Task: estimate the ML-r²SCAN result for willemite-type zinc germanate (temperature: 300).
Answer: mean κ_lat at room temperature with no phonon–isotope scattering (r2SCAN phonon BTE) 5 W/(m K)

Q: What does ML-r²SCAN+U+rVV10 give for TlMnBr₃ in Pnma, No. 62 (evaluated at temperature T = 300 K)?
A: The κ_L (isotopically pure) is 0.6 W/(m K).

Task: estimate the ML-r²SCAN result for BAlTeO₆ in P6̄c2, No. 188 (temperature: 300).
Answer: mean κ_lat at room temperature with no phonon–isotope scattering (r2SCAN phonon BTE) 27 W/(m K)

Q: What does ML-r²SCAN+rVV10 give for SrP2 in P21/c?
A: The mean κ_lat at room temperature with no phonon–isotope scattering (r2SCAN phonon BTE) is 1.4 W/(m K).

Q: What does ML-r²SCAN+rVV10 give for CeIrSe3 in Pnma (temperature: 300)?
A: The mean κ_lat at room temperature with no phonon–isotope scattering (r2SCAN phonon BTE) is 3 W/(m K).

Task: estimate the ML-r²SCAN result for SrAlP₂AuO₇ in P2₁/c, No. 14 (temperature: 300).
Answer: mean κ_lat at room temperature with no phonon–isotope scattering (r2SCAN phonon BTE) 1.8 W/(m K)

Q: What does ML-r²SCAN give for BaY2Hf4Se12 in P-31m (at 300 K)?
A: The κ_L (isotopically pure) is 1.9 W/(m K).

Q: What does ML-r²SCAN give for Li4CrS5 in I4?
A: The mean κ_lat at room temperature with no phonon–isotope scattering (r2SCAN phonon BTE) is 2.6 W/(m K).

Task: estimate the ML-r²SCAN+rVV10 result for BeGaBSe4 in I-4 (temperature: 300).
Answer: mean κ_lat at room temperature with no phonon–isotope scattering (r2SCAN phonon BTE) 17 W/(m K)

Q: What does ML-r²SCAN give for Ba₄Bi₂ScTaO₁₂ in P2/m, No. 10 (evaluated at temperature T = 300 K)?
A: The κ_L (isotopically pure) is 1.8 W/(m K).

Q: What does ML-r²SCAN give for SrCaLuSnTe4 in P2/m (temperature: 300)?
A: The mean κ_lat at room temperature with no phonon–isotope scattering (r2SCAN phonon BTE) is 1.7 W/(m K).

Q: What does ML-r²SCAN give for K₃Sr₂SbO₆ in C2/m, No. 12 (evaluated at temperature T = 300 K)?
A: The κ_L (isotopically pure) is 4 W/(m K).